| Crystal | Space group | System | Method | Remark | Formation energy at the VBM for charge state -1 [eV] |
|---|---|---|---|---|---|
| Ag$_{4}$GaAl$_{3}$Te$_{2}$S$_{6}$ | C2, #5 | substitutional Mg on the Ga site, in the growth that favours it most | ML-r2SCAN+rVV10 with HSE06 band edges | further charges may be stable | 1.68 |
| V$_{3}$LaO$_{9}$ | P2$_{1}$/m, #11 | substitutional Ni on the vanadium site, in the growth that favours it most | ML-r2SCAN with HSE06 band edges | further charges may be stable | 5.80 |